Estimates, from a fitted model

# ML-estimated Debye characteristic temperature [K]
BaAu2.52Ge1.48: 168
Fe1 Pt2 Te2: 182
C1 Mo2 Pr1 Sn2: 281
B0.1Fe1.9NiF6: 419
Sr2Mn0.96Fe0.04Zn2As2O2: 251
Ca1 Cu2 O6 Y2: 453
Ho1 Mo6 Si6: 545
Al9 La2 Os5: 341
CsSmSe2: 199
Sb1 Sn1 Sr1 (P4/nmm, #129): 195
Ba2 Cu2 Mg1 O2 Se2: 273
Ir0.95Ni0.05: 393
Hf1 Rh11 Ti1: 402
Sc5Rh2In4: 293
Nb3 Si3 V2: 544
Ni1 O1 Sb1: 335
Sc0.21Lu0.79MnSi: 359
Lu1 V1 Zn1: 270
Ti6Mo6C: 418
Cu1 S2 Sn1: 255
Cu2 La1 Sn1 (P63/mmc, #194): 249
Sn3 Zr1: 262
F1 Fe4: 365
B2 Ba2 Ni1 O6: 387